Estimates, from a fitted model

For each compound: ML-estimated fundamental gap [electronvolts]; ML-estimated point of fusion [kelvin]; ML-estimated Debye temperature Θ_D [K]
Li₀.₈₈GaAg₀.₁₂Se₂: 2.66 1100 245
Ho1.8Gd0.2SO2: 4.47 2300 381
CsZr₀.₄₅W₁.₅₅O₆: 3.53 1400 282
FeCuC₂O₆: 1.87 1000 476
BiSnTe3: 0.17 820 156
Ba₂BrN: 1.92 1400 187
Tb₄ClBr₃O₄: 5.32 1700 254
Bi₂Pd₂O₇: 0.90 1300 363
Bi0.99K0.01FeO3 (R3c): 2.20 1300 306
K₃Gd₃GeSe₇: 2.18 1400 204
Ta2S7.76Pt3O0.24: 1.05 1300 206
La₃Fe₀.₈Co₀.₂GaSe₇: 1.26 1500 220
AgSb(TaSe₃)₂ (#148): 0.69 1300 193
AgIn₀.₉As₀.₁Te₂ (#122): 0.92 940 157
PrZnO₃: 3.49 1700 401
LiCo0.72Al0.28O2: 2.26 1600 639
TlTaCu2Se4: 1.93 1100 162
SrSe0.4Te1.6Ge2: 0.96 1100 208
Cs₄HHgSe₃.₈₈S₀.₁₂O₀.₅: 1.77 740 114
PbSF: 2.10 960 197
Cu₂In₂GeSe₆: 1.28 1100 214
RbBa0.05Cd3.95Ga5S12: 2.99 1300 243
Gd₀.₉Er₀.₁Cl₃: 5.52 930 220
I₀.₉₇H₀.₀₃ (#64): 1.22 340 97.4
SiO4: 6.06 430 346
Cs₃Bi₁.₂₇Sb₀.₇₃Br₉: 2.41 940 125
EuCdGe₀.₅₃Si₀.₄₇Se₄: 2.24 1200 197
Cd₃Te₂Cl₂: 2.57 910 150
La0.26Y0.74H3: 2.34 1300 485
K2ZnAs(SCl)S3: 2.84 840 218
NaTaS₂: 1.27 1800 356
RbGeS2: 2.94 910 182